| crystal | space group | case | method | adsorption energy of OH by HSE06 [eV] |
|---|---|---|---|---|
| Ba8ThTiSn3Ir3O24 | P4/mmm | (1 0 0)-oriented surface | an ML model of the study of adsorption in HSE06 (starting from r²SCAN's structures) | 0.19 |